compound  space group  case  functional  remark  result
lanthanum aluminum zirconium selenide (La₃AlZrSe₇)  P6₃, hexagonal  -  ML-HSE06  -  predicted Eg 0.6 eV
NiSi₂(111)/1L-GeSe  -  -  ML-r²SCAN+rVV10 with HSE06 band edges  this method failed a lab check  barrier height ΦBn 1.0 eV
barium hexafluoroantimonate (BaSb₂F₁₂)  P1̄, triclinic  O_F  ML-r²SCAN+rVV10 with HSE06 band edges  further charges may be stable  acceptor ionization energy (0/-1) 4.3 eV
Rh2SnSb  Pmc21  (010) surface  ML-RPBE  -  E_ads of CH₃ (RPBE) 0.8 eV
NbSe₂(0001) (P6₃/mmc) on top of TiNb₃O₆(101̄1) (R3̄)  -  -  ML-r²SCAN+rVV10 with HSE06 band edges  this method failed a lab check  barrier height ΦBn 0.9 eV
intermetallic Ba₈Cu₄PdRh₃  Ia3̄, cubic  -  ML-r²SCAN+rVV10  -  E_f -0.2 eV atom⁻¹
palladium antimonide (Pd₁₇Sb₁₅)  Pm3̄m, cubic  V_Sb⁰, Sb-rich  ML-r2SCAN  -  formation energy E_f 0.6 eV
crystalline Hf₃WN₄ on a ZrO₂ substrate  -  -  ML-r2SCAN  a learned potential made the glass  unrelaxed work of separation 1.5 J/m^2
intermetallic Zr₄CuZn  P4/mmm, tetragonal  V_Zn⁰, Zn-rich  ML-r2SCAN  -  formation energy E_f 1.8 eV
MoPt₂Si₃ on AlN(101̄0)  -  -  ML-r²SCAN with HSE06 band edges  this method failed a lab check  barrier height ΦBn 2.5 eV
calcium ruthenium germanide (CaRu₂Ge₂)  I4/mmm, tetragonal  Ca vacancy (V_Ca) diffusion, path: the easiest  ML-r²SCAN on a learned potential's paths  -  migration barrier Em 2.1 eV
Li4Pb7Cd  P-1  (001) surface  an ML model of the study of adsorption in HSE06+D4 (starting from r²SCAN+rVV10's structures)  -  adsorption energy of sulfur from HSE06 with the D4 dispersion correction -0.9 eV